According to ML-r2SCAN+rVV10, a TiSi2(010) [Cmcm]/monoclinic ScNbO4(010) junction (remark: this method failed a lab check) has a separation work of 1.87 J/m2.

At the ML-r2SCAN+rVV10 level, P42/mnm MoO2(100) on R-3m MoB2(10-11) (remark: this method failed a lab check) shows a separation work of 2.35 J/m2.